Machine-learning estimates, not calculations

Task: estimate the ML-estimated HSE result for interstitial manganese paired with oxygen replacing carbon (Mn_i–O_C) in 4H-carborundum (remark: shallow levels aren't counted).
Answer: donor level (1+/0) above Ev 2.37 eV